Output of a DFT surrogate (not first-principles results).

Th₂MnCo₉ (P4/mmm) by ML-r²SCAN → plasma frequency 3.09 eV
Pt₆Nb₂Si (P6̄2m) by ML-r²SCAN → plasma frequency 3.00 eV